Throughout this document, values are a machine-learned model's estimates of what the named functional would produce, not calculations or measurements. Some random noise has been added.

Turning to Ru(0001)/rock salt-type SrO(001) with 9.7e14 atoms/cm² of Cr between film and substrate (remark: not checked against measurements), the estimated r2SCAN work of separation amounts to 1.6 J/m2.
Estimated relaxed work of separation for a film of NiAl(110) on MgF2(110) (rutile structure) with O at an areal density of 5.1 nm^-2 at the interface (remark: this method failed a lab check: a work of adhesion's change between two substrates) (estimated r2SCAN+rVV10): 0.72 J/m².
This section concerns the NiAl(110)-on-BeAl2O4(100) (olivine structure) interface carrying 1.0e15 Cr atoms per square centimetre (remark: not checked against measurements), whose relaxed work of separation in estimated r2SCAN is 1.91 J/m².
At the estimated r2SCAN level, the film-substrate work of separation (including relaxation, with the impurity remaining on the surface where it is more stable) for an interface holding an amount of O equivalent to 0.59 ML between Pt(001) and lithium niobate-type LiTaO3(10-10) (remark: not checked against measurements) is about 0.6 J/m2.
Note on Sc(0001) in contact with B-ended ZrB2(0001) (aluminium diboride structure) across an interface containing B at an areal density of 9.9 nm^-2 (remark: not checked against measurements): relaxed interfacial work of separation with estimated r2SCAN is 4.1 J/m².
With exchange and correlation described by estimated r2SCAN, the relaxed work of adhesion for Mo(110) deposited over S at an areal density of 11.1 nm^-2 on Co-ended FeSi-type CoSi(111) (remark: not checked against measurements) is about 0.6 J/m².
